Machine-learning estimates (not calculations)

1. Co3 O8 Y2 (space group P-1): ML-r2SCAN+U and HSE06 total infrared intensity 9507 km/mol
2. Co1 Ge1 Li1 Ti1 (space group F-43m): ML-r2SCAN meta-GGA total infrared intensity 3072 km/mol